ML estimates.

With ML-r²SCANh, we obtain for BeAsP (Pna21) (remark: without LO-TO splitting) a top zone-centre optical mode of 644 1/cm.

Calculations on Tb2HgIrO6 (P21/c) with ML-HSE06 yield an electronic contribution to the dielectric constant of 5.41.

With ML-r²SCAN on a learned potential's paths, we obtain for N vacancy diffusion in Mn2N (dimanganese nitride) (I41/amd) (path: the easiest) a migration barrier Em of 1.69 eV.

With ML-PBEsol, we obtain for CaPd2Cu(1 1 4) (I4/mmm) a WF of 3.34 eV.

Calculations on La4Al4In8Ge2Pd3 (I4/mmm) with ML-r²SCAN yield a compression modulus of 76 GPa.

With ML-r²SCAN+rVV10, we obtain for the TiC (100)–single-layer WSSe (S side down) interface a Wad (unrelaxed) of 0.43 J/m².

With ML-r²SCAN, we obtain for Mn3FeScN4(0 1 0) (Cmm2) a γ_surf of 1.33 J/m².

Calculations on the (110) surface of ZrCa4Mg (F-43m) with ML-r²SCAN yield a γ_surf of 0.65 J/m².

Calculations on Na5Ti2Mn3P5O20 (Cc) with ML-r²SCAN+U and HSE06 yield a static εr of 10.3.

With ML-r²SCAN, we obtain for a dilute Mo solute in Ag (Fm-3m) an enthalpy of dissolution of the solute from its elemental form of 2.63 eV.

Calculations on ScZn2(1 1 0) (Fd-3m) with ML-r²SCAN yield a WF of 4.07 eV.

With ML-r²SCAN+rVV10, we obtain for the HfSiS–single-layer BiOCl interface a Wad (unrelaxed) of 0.23 J/m².

With ML-vdW-DF3-opt2, we obtain for Y2ScMo3N9 (C2/m) a predicted E_gap of 1.46 eV.

With ML-r²SCAN+rVV10, we obtain for amorphous Ge27Te33Se40 (remark: a learned potential made the glass) an elastic modulus (E) of 17.2 GPa.

With ML-r²SCAN, we obtain for Ta2Nb10V3Sn2Mo2 (P63/mmc) a predicted E_gap of 0.00 eV.

With ML-HSE06 with spin-orbit coupling where it matters, averaged at 300 K, over all directions, we obtain for ZnBeSe2 (P41212) an avg. mh* at the HSE06 level of 0.74 mₑ.